Calculated results with some random noise added

- wurtzite AlN (P63mc), N vacancy: approximate hybrid DFT (HSE06) double acceptor level (−/2−) above E$_v$ 5.78 eV
- As1 Ga1, hydrogen interstitial adjacent to antisite gallium on the arsenic sublattice: approximate hybrid DFT (HSE06) acceptor level (0/−) above E$_v$ 1 eV